Rough figures, taken from calculations and perturbed at random.

With the approximate r²SCAN functional, the migration barrier (in all three dimensions) for diffusion of the Pd<sub>Ti</sub>-V<sub>Ti</sub> complex in titanium(IV) carbide (Fm-3m, rock-salt) (remark: The search reached its limit of time before it had tried every likely hop, so a lower path is likelier than usual; The C atoms round a vacancy of Ti can bond to each other in many ways, of which a search meets only some) works out to 6.5 eV.
[approximate HSE06] The migration barrier (in all three dimensions) for interstitial K diffusion in carbon (Fd-3m, diamond-cubic, 1+ charge state) is about 2.9 eV.
Within the approximate HSE06 approximation, the migration barrier (in all three dimensions) for interstitial Cu diffusion in gallium monophosphide (1+ charge state) takes the value 0.6 eV.
Using approximate HSE06, we find that the migration barrier (in all three dimensions) for diffusion of the P<sub>Ge</sub>-V<sub>Ge</sub> complex in germanium (1- charge state) (remark: At the lowest form or the saddle a carrier is only weakly bound, and spreads over much of the supercell) is 0.93 eV.
In approximate HSE06, the migration barrier (at least along [0 0 1]) associated with interstitial Ru diffusion in zirconium(IV) silicate (I4<sub>1</sub>/amd, zircon-type, 1+ charge state, unpaired electrons: 1) (remark: If the spin changes on the way, to 3 unpaired electrons, the barrier in r2SCAN could be as low as 1.00 eV; If the spin changes on the way, to 3 unpaired electrons, the barrier in HSE06 could be as low as 1.02 eV) is about 0.9 eV.
The approximate r²SCAN migration barrier (in all three dimensions) for diffusion of the Ni<sub>Mg</sub>-V<sub>Mg</sub> complex in magnesium monoxide (2- charge state, unpaired electrons: 2) is about 1.95 eV.
The approximate r²SCAN migration barrier (in all three dimensions) for interstitial Cu diffusion in scandium sesquioxide (Ia-3, bixbyite, 1+ charge state) is 0.30 eV.
This section concerns diffusion of the Si<sub>Hf</sub>-V<sub>Hf</sub> complex in hafnium(IV) oxide (P2<sub>1</sub>/c, monoclinic, 4- charge state), whose migration barrier (along [1 -1 -1]) in approximate HSE06 is 4.85 eV.
The approximate r²SCAN prediction for the migration barrier (in all three dimensions) of diffusion of the Ag<sub>Au</sub>-V<sub>Au</sub> complex in gold is about 0.7 eV.
The migration barrier (in all three dimensions) obtained with approximate r²SCAN for diffusion of the Re<sub>Zr</sub>-V<sub>Zr</sub> complex in zirconium(III) nitride (Fm-3m, rock-salt) (remark: The lowest form has the vacancy as far from the guest as the definition allows, so they may repel, and be kept together only by the definition) is 3.33 eV.
Within approximate r²SCAN, the migration barrier (within the (0 0 1) plane) for interstitial He diffusion in boron nitride (P6<sub>3</sub>/mmc, hexagonal, neutral charge state) comes to 0.14 eV.
With the approximate HSE06 functional, the migration barrier (in all three dimensions) for interstitial F diffusion in gallium monoarsenide (1- charge state) works out to about 1.15 eV.
Based on approximate HSE06, the migration barrier (in all three dimensions) for interstitial Pd diffusion in germanium (neutral charge state) is estimated at about 0.34 eV.
